Surrogate-model predictions

beta-SiC, nearest-neighbour pair of the B_Si substitutional defect and Ge occupying one C site
functional: ML-predicted HSE06
binding energy (positive if they attract) (Fermi level at mid-gap): 1.1 eV

tetragonal rutile SnO2, nearest-neighbor pair of an O vacancy and Lu substituting for Sn
functional: surrogate HSE06
binding energy (positive if they attract) (Lu_Sn(0) + v_O(+2) → Lu_Sn–v_O(+2)): 0.6 eV

wurtzite GaN, single Hf atom replacing Ga in the first coordination shell of substitutional F on the N site
functional: ML-HSE06
complex binding energy, F_N(0) + Hf_Ga(+1) → F_N–Hf_Ga(+1): 0.52 eV

α-Al2O3, extra, interstitial K atom beside a Fe atom occupying an Al site
functional: ML-HSE06
binding energy (positive if they attract) (Fermi level at the conduction band's bottom): 0.96 eV